Q: What does ML-r²SCAN with spin–orbit coupling give for Na3Ba3Sb2P in P-62m?
A: The conduction-band spin splitting Δc is 0.0 meV.

Q: What does ML-r²SCAN with spin–orbit coupling give for Cs5TlI6 in C2/m?
A: The conduction-band spin splitting Δc is 0.0 meV.

Q: What does ML-r²SCAN with spin–orbit coupling give for Si21H17ClFN3O2 in P1?
A: The conduction-band spin splitting Δc is 0.0 meV.

Q: What does ML-r²SCAN with spin–orbit coupling give for Sm3NBr6 in Pbca?
A: The conduction-band spin splitting Δc is 0.0 meV.

Q: What does ML-r²SCAN with spin–orbit coupling give for BiH25C28Br2O9 in P1?
A: The conduction-band spin splitting Δc is 6.3 meV.

Task: estimate the ML-r²SCAN with spin–orbit coupling result for Hg10Be4O9 in P-1.
Answer: conduction-band spin splitting Δc 0.0 meV

Q: What does ML-r²SCAN with spin–orbit coupling give for AgNp2F11 in I4/mcm?
A: The conduction-band spin splitting Δc is 0.0 meV.

Q: What does ML-r²SCAN with spin–orbit coupling give for Ca2InGaSe5 in Cmc21?
A: The conduction-band spin splitting Δc is 0.1 meV.

Task: estimate the ML-r²SCAN with spin–orbit coupling result for olivine-type LiScSiO4.
Answer: conduction-band spin splitting Δc 0.0 meV

Q: What does ML-r²SCAN with spin–orbit coupling give for C8H18N2S in P-1?
A: The conduction-band spin splitting Δc is 0.0 meV.

Q: What does ML-r²SCAN with spin–orbit coupling give for CaIn2SnIr2Se9 in P2/m?
A: The conduction-band spin splitting Δc is 0.0 meV.

Task: estimate the ML-r²SCAN with spin–orbit coupling result for ScCr2Ag3S6 in C2/c.
Answer: conduction-band spin splitting Δc 0.0 meV

Task: estimate the ML-r²SCAN with spin–orbit coupling result for Fr2Ba2CuAsS8F6 in C2/c.
Answer: conduction-band spin splitting Δc 0.0 meV

Q: What does ML-r²SCAN with spin–orbit coupling give for AgICl4 in C2/c?
A: The conduction-band spin splitting Δc is 0.0 meV.

Q: What does ML-r²SCAN with spin–orbit coupling give for Hf2Ga2AgP3O15 in C2/c?
A: The conduction-band spin splitting Δc is 0.0 meV.

Task: estimate the ML-r²SCAN with spin–orbit coupling result for CsLaHgO3 in Cmcm.
Answer: conduction-band spin splitting Δc 0.0 meV

Q: What does ML-r²SCAN with spin–orbit coupling give for Cs2GaBTe5 in P-1?
A: The conduction-band spin splitting Δc is 0.0 meV.

Task: estimate the ML-r²SCAN with spin–orbit coupling result for KBaCuCl4 in P21/m.
Answer: conduction-band spin splitting Δc 0.0 meV

Task: estimate the ML-r²SCAN with spin–orbit coupling result for Rb4U3O8(AsO4)2 in P21/m.
Answer: conduction-band spin splitting Δc 0.0 meV

Q: What does ML-r²SCAN with spin–orbit coupling give for SnNb2O7 in P3m1?
A: The conduction-band spin splitting Δc is 0.1 meV.

Task: estimate the ML-r²SCAN with spin–orbit coupling result for BaGaAlTe4 in P4/nbm.
Answer: conduction-band spin splitting Δc 0.0 meV

Q: What does ML-r²SCAN with spin–orbit coupling give for ordered Cs1.5Li0.5NaAs in P3m1?
A: The conduction-band spin splitting Δc is 0.0 meV.

Task: estimate the ML-r²SCAN with spin–orbit coupling result for Ag9Si2O8(NO3) in P1.
Answer: conduction-band spin splitting Δc 0.0 meV

Q: What does ML-r²SCAN with spin–orbit coupling give for AsCu2GaS4 in I-42m?
A: The conduction-band spin splitting Δc is 2.8 meV.

Task: estimate the ML-r²SCAN with spin–orbit coupling result for LiBa3US6 in P31m.
Answer: conduction-band spin splitting Δc 1.7 meV

Task: estimate the ML-r²SCAN with spin–orbit coupling result for HP-rubidium triborate.
Answer: conduction-band spin splitting Δc 0.0 meV

Q: What does ML-r²SCAN with spin–orbit coupling give for S15H12F2N2O3 in P21/c?
A: The conduction-band spin splitting Δc is 0.0 meV.

Q: What does ML-r²SCAN with spin–orbit coupling give for Cs3HTe2 in P21/c?
A: The conduction-band spin splitting Δc is 0.0 meV.

Q: What does ML-r²SCAN with spin–orbit coupling give for Ag3Sc2(AsO4)3 in C2/c?
A: The conduction-band spin splitting Δc is 0.0 meV.

Task: estimate the ML-r²SCAN with spin–orbit coupling result for Co(XeF2)2(PF6) in I4/mcm.
Answer: conduction-band spin splitting Δc 0.0 meV

Task: estimate the ML-r²SCAN with spin–orbit coupling result for Ta3Ir3S4O8 in Cm.
Answer: conduction-band spin splitting Δc 50.1 meV

Q: What does ML-r²SCAN with spin–orbit coupling give for As4O7Se in P-1?
A: The conduction-band spin splitting Δc is 0.0 meV.